# Learned estimates of DFT results (not calculations)

With ML-r2SCAN, we obtain for LiTe in R-3m a ρ(300 K) of 38.8 micro-ohm cm.
With ML-r2SCAN, we obtain for LaCu4Ga in Cmmm a ρ(300 K) of 22.4 micro-ohm cm.
With ML-PBEsol, we obtain for La2NiSb (lanthanum nickel antimonide) in Pnma, orthorhombic a ρ(300 K) of 206 micro-ohm cm.
Calculations on the Lu-Au-Mg compound LuAuMg in P-62m, hexagonal with ML-r2SCAN yield a ρ(300 K) of 29.9 micro-ohm cm.
Calculations on CaCu2Ge2 (calcium copper germanide) in I4/mmm, tetragonal with ML-r2SCAN yield a ρ(300 K) of 10.2 micro-ohm cm.
Calculations on IrTe2 (iridium telluride) in Pa-3, cubic with ML-r2SCAN yield a ρ(300 K) of 45.4 micro-ohm cm.
With ML-r2SCAN, we obtain for Hf2NiB2 in Immm a ρ(300 K) of 25.8 micro-ohm cm.
Calculations on the La-Mg-Ag compound LaMg9Ag2 in I41/amd, tetragonal with ML-r2SCAN yield a ρ(300 K) of 31.4 micro-ohm cm.
Calculations on the Sr-Zn-Ga compound SrZnGa3 in I4mm, tetragonal with ML-PBEsol yield a ρ(300 K) of 13.4 micro-ohm cm.
With ML-PBEsol, we obtain for Mn5VAs5 (manganese vanadium arsenide) in P2/m, monoclinic a ρ(300 K) of 69 micro-ohm cm.
With ML-r2SCAN, we obtain for MoSi4 (molybdenum silicide) in P6/mmm, hexagonal a ρ(300 K) of 22.6 micro-ohm cm.
With ML-r2SCAN, we obtain for HfAlGe (hafnium aluminum germanide) in P63/mmc, hexagonal a ρ(300 K) of 24.9 micro-ohm cm.
Calculations on the Mg-Sc-Pd compound MgSc3Pd2 in I-42d, tetragonal with ML-r2SCAN yield a ρ(300 K) of 100 micro-ohm cm.
With ML-r2SCAN, we obtain for the Sr-La-Y-Mn compound Sr2La3Y5Mn5 in P-62m, hexagonal a ρ(300 K) of 182 micro-ohm cm.
With ML-PBEsol + spin-orbit coupling, we obtain for the Mg-Pt-In compound MgPtIn2 in Cmcm, orthorhombic a ρ(300 K) of 14.3 micro-ohm cm.
With ML-PBEsol, we obtain for RhNi2Lu12Se6S8 in Pm, monoclinic a ρ(300 K) of 84 micro-ohm cm.
With ML-r2SCAN, we obtain for the Ba-Er-Mg compound Ba4Er17Mg17 in R-3m, rhombohedral a ρ(300 K) of 122 micro-ohm cm.
With ML-r2SCAN, we obtain for the Mg-Ni-Zn compound MgNiZn2 in I4/mmm, tetragonal a ρ(300 K) of 8.4 micro-ohm cm.
With ML-r2SCAN, we obtain for the Y-Ga compound YGa3 in P63/mmc, hexagonal a ρ(300 K) of 20.3 micro-ohm cm.
Calculations on the Sn-Ru-Al compound Sn2RuAl3 in P63/mmc, hexagonal with ML-r2SCAN yield a ρ(300 K) of 26.3 micro-ohm cm.
With ML-r2SCAN, we obtain for FeCoGe2 in Cmmm a ρ(300 K) of 25.1 micro-ohm cm.
Calculations on the Y-Co-Cu-Rh compound Y3Co2Cu9Rh10 in Cmmm, orthorhombic with ML-PBEsol yield a ρ(300 K) of 28.7 micro-ohm cm.
Calculations on Cu2LaGeP in P4/nmm, tetragonal with ML-r2SCAN yield a ρ(300 K) of 22.9 micro-ohm cm.
Calculations on Nd4N3Te in Cmmm with ML-r2SCAN yield a ρ(300 K) of 55 micro-ohm cm.